- amorphous Te0.76Al0.12Ge0.12: ML-r2SCAN+rVV10 (remark: a learned potential made the glass) density 5.27 g/cm³
- amorphous Bi0.57Nb0.43O1.93: ML-r2SCAN+rVV10 (remark: a learned potential made the glass) density 6.86 g/cm³
- amorphous Ni24Hf32Co23Zr21: ML-r²SCAN (remark: a learned potential made the glass) density 10.51 g/cm³
- amorphous Zn0.53Ti0.35Nb0.12O1.53: ML-r2SCAN+rVV10 (remark: a learned potential made the glass) density 4.88 g/cm³
- amorphous Co0.62Ta0.25B0.13: ML-r²SCAN (remark: a learned potential made the glass) density 11.78 g/cm³
- amorphous lead boron niobium oxynitride (Pb0.47B0.46Nb0.07O0.599N0.49): ML-r2SCAN+rVV10 (remark: a learned potential made the glass) density 6.09 g/cm³
- amorphous Te74Ba26 oxide: ML-r2SCAN+rVV10 (remark: a learned potential made the glass) density 5.38 g/cm³
- amorphous Fe68B21Mo11: ML-r²SCAN (remark: a learned potential made the glass) density 7.71 g/cm³
- amorphous Al57In25Ta18 oxide: ML-r2SCAN+rVV10 (remark: a learned potential made the glass) density 5.39 g/cm³
- amorphous tin-arsenic-selenium (20 at.% Sn, 40 at.% As and 40 at.% Se): ML-r2SCAN+rVV10 (remark: a learned potential made the glass) density 5.05 g/cm³
- amorphous Ta0.72Ni0.28: ML-r²SCAN (remark: a learned potential made the glass) density 15.10 g/cm³
- amorphous Al71Fe29 oxide: ML-r2SCAN+rVV10 (remark: a learned potential made the glass) density 3.71 g/cm³
- amorphous silicon lanthanum aluminum oxynitride (Si0.5La0.39Al0.11O1.045N0.47): ML-r2SCAN+rVV10 (remark: a learned potential made the glass) density 4.50 g/cm³
- amorphous Ge0.62Si0.23Ti0.15Ox: ML-r2SCAN+rVV10 (remark: a learned potential made the glass) density 3.25 g/cm³
- amorphous Te0.62Sb0.34W0.04: ML-r2SCAN+rVV10 (remark: a learned potential made the glass) density 5.89 g/cm³
- a-Ga14Ge28Te58: ML-r2SCAN+rVV10 (remark: a learned potential made the glass) density 5.38 g/cm³